Calculated results with some random noise added

approximate HSE06 hybrid DFT predicts that a defect pair of antisite silicon on the carbon sublattice and vanadium substituting for silicon in 4H-silicon carbide has a binding energy of the complex (positive = bound) for (Si_C-vanadium_Si)^{-1} formed from Si_C^{0} + vanadium_Si^{-1} of 0.46 eV.